{"compound": "Na(110) on ZnGa2O4(001) (spinel structure)", "method": "ML-r2SCAN+rVV10 with HSE06 band edges", "electron barrier height [eV]": 0.10}
{"compound": "CsHfNaS3(011) slab", "space_group": "Cmcm", "method": "ML-r2SCAN+rVV10", "surface formation energy [J/m²]": 0.47}
{"compound": "Al3Ga16Sb3Se2Te9", "space_group": "P-62m", "method": "ML-r2SCAN+D4", "modulus of elasticity in shear [GPa]": 20.0}
{"compound": "a-In0.66Zn0.23Sn0.11O1.44", "method": "ML-r2SCAN+rVV10", "remark": "a learned potential made the glass", "density ρ [g/cm³]": 6.65}
{"compound": "BC2KO6", "space_group": "C2", "method": "ML-PBE0", "high-frequency dielectric constant ε∞": 2.18}
{"compound": "Al4BaCdO8(0001) slab", "space_group": "P-31m", "method": "ML-r²SCAN", "IP [eV]": 5.34}
{"compound": "a-Ti0.42Zr0.35Al0.23O1.885", "method": "ML-r2SCAN+rVV10", "remark": "a learned potential made the glass", "E [GPa]": 136}
{"compound": "NpSbSe(001) slab", "space_group": "P2_1/m", "method": "ML-r²SCAN", "workfunction [eV]": 4.54}